According to ML-r2SCAN+rVV10, a-Bi<sub>0.73</sub>Nb<sub>0.17</sub>Ge<sub>0.1</sub>O<sub>1.72</sub> (remark: a learned potential made the glass) has a Young's modulus of 50 GPa.

According to ML-DFT (r2SCAN), the Hf<sub>2</sub>CoPd<sub>3</sub>(121) surface in P1 has a work function of 4.3 eV.

At the ML-r2SCAN+rVV10 level, C<sub>5</sub>H<sub>14</sub>Os<sub>2</sub>O<sub>7</sub>Se<sub>2</sub>V in P2<sub>1</sub> shows a mean electron effective mass of 24 m_e.

At the ML-DFT (r2SCAN) level, W<sub>0.76</sub>B<sub>0.17</sub>Zr<sub>0.07</sub> metallic glass (remark: a learned potential made the glass) shows a formation energy of 0.2 eV/atom.

According to ML-r2SCAN+rVV10, Sr(111) on MoN(10−11) (δ-MoN structure) (remark: this method failed a lab check) has a work of separation of 2.1 J/m².

According to ML-DFT (r2SCAN), ScMg<sub>2</sub>Zn in Cmcm has a plasma frequency of 3.8 eV.

According to ML-DFT (r2SCAN), amorphous silicon lanthanum oxynitride (Si<sub>0.84</sub>La<sub>0.16</sub>O<sub>0.96</sub>N<sub>0.64</sub>) (remark: a learned potential made the glass) has a formation energy of -2.2 eV/atom.

According to ML-DFT (r2SCAN), CuNi2Sb2P6 in P-31m has a formation energy of -0.1 eV/atom.

At the ML-hybrid DFT (HSE06) level, a (12-32)-oriented surface of zinc metasilicate (ZnSiO<sub>3</sub>) in R3c (from the bulk band edges) shows an ionization energy of 8.3 eV.

According to ML-r2SCAN+rVV10, the NaInTe<sub>2</sub>(0001) surface in P6<sub>3</sub>/mmc has an ionization energy of 3.1 eV.

At the ML model of a dielectric-dependent hybrid+SOC level, the K<sub>x</sub>Na<sub>1−x</sub>TaO<sub>3</sub> (x = 0.5)/NaTa<sub>x</sub>Sb<sub>1−x</sub>O<sub>3</sub> (x = 0.5) heterojunction, pseudomorphic on K<sub>0.5</sub>Na<sub>0.5</sub>TaO<sub>3</sub>(001) (remark: this method failed a lab check) shows an electron barrier from the first layer into the second of 0.7 eV.

According to ML-r2SCAN+rVV10, amorphous Ga58Ti42 oxide (remark: a learned potential made the glass) has a formation energy of -2.6 eV/atom.

At the ML-r2SCAN+rVV10 with HSE06 band edges level, CaGe<sub>2</sub>O<sub>5</sub>(100) on a SiSe<sub>2</sub>(010) substrate shows a valence offset (film less substrate) of -2.0 eV.

At the ML-hybrid DFT (HSE06) level, the point defect Cs<sub>In</sub> in CsInSb in C2 (remark: further charges may be stable) shows a transition level above valence band (0/-1) of 0.4 eV.

According to ML-r2SCAN with HSE06's shift, amorphous Mo95Y5 oxide (remark: a learned potential made the glass; this method failed a lab check) has a predicted Tauc gap of 3.9 eV.

At the ML-r2SCAN with HSE06's shift level, a-Ge<sub>0.45</sub>Se<sub>0.28</sub>Te<sub>0.27</sub> (remark: a learned potential made the glass; this method failed a lab check) shows a predicted Tauc gap of 0.6 eV.